Surrogate-model predictions

CoPt(100) [P4/mmm] on top of CoSi(110) [P213]
functional: ML-predicted r2SCAN+rVV10
work of separation: 3.8 J/m^2

Pnma Fe3C(010) on I41/amd YPO4(110)
functional: ML-predicted r2SCAN+rVV10
remark: this method failed a lab check: work of separation
work of separation: 0.9 J/m^2